According to ML-r2SCAN, the (011) surface of MoCrCo (space group No. 74) has a surface energy σ of 3.1 J m⁻².